Rough figures, taken from calculations and perturbed at random

[approximate HSE06] GaN, (As(N) + F(N)) complex: E_bind (E_F at the CBM, > 0 is attractive) = 1.42 eV